Learned estimates of DFT results for known or invented materials:

GaAs(100)/RhAs interface; ML-DFT (r2SCAN); specific interfacial energy: 0.89 J m-2
amorphous Si63Mo37; ML-DFT (r2SCAN) (remark: a learned potential made the glass; the modulus is about 15% above a fully relaxed glass's); modulus of elasticity: 179 GPa
In2GaP3 in I-4m2, No. 119; ML-r2SCAN+rVV10 (remark: without LO-TO splitting); maximum zone-center phonon frequency (no LO-TO splitting): 362 cm-1
Th3NpN6 in Pc, No. 7; ML-DFT (r2SCAN); effective mass of holes: 5.1 m₀
Ca10HfNb2Zn2Si6 in Cmmm, No. 65; ML-DFT (r2SCAN); enthalpy of formation: -0.40 eV atom⁻¹
cubic C(110)/TaON(100) junction; ML-r2SCAN+rVV10 (remark: this method failed a lab check); interfacial work of separation: 2.27 J m-2
(010) In2Mg7 surface in C2/m, No. 12; ML-RPBE; DFT (RPBE) adsorption energy for N*: -0.40 eV
Nb in Im-3m, dilute Ga solute; ML-DFT (r2SCAN); enthalpy of solution from the pure element: -0.79 eV